At the ML-HSE06 level, Cl on S's site in AlCrS3 [Pnma] (remark: further charges may be stable) shows a (+/0) level relative to the valence band maximum of 2.1 eV. According to ML-r²SCAN, O₂P₂S₆Sr₃ [No. 164] (remark: without LO-TO splitting) has a highest-frequency Γ mode without LO–TO splitting of 1111 cm⁻¹. At the ML-r²SCAN level, IrLi₄O₆Tc [No. 5] (remark: without LO-TO splitting) shows a highest-frequency Γ mode without LO–TO splitting of 674 cm⁻¹. According to ML-HSE06, Cr₅CsS₈ [No. 12] has a predicted band gap of 2.0 eV.